Cd1 Cs2 Se11 V2: ML-estimated band gap energy = 1.29 eV
The room-temperature ML-estimated band gap in La1 O2 Te1 Y1 (Cmc21) is 2.66 eV.
Room-temperature ML-estimated characteristic Debye temperature of Ho1 Se3: 261 kelvin
OK so Mg1 Nb3 (Pm-3n) has an ML-estimated linear thermal expansion coefficient of 9.4 ×10⁻⁶ K⁻¹.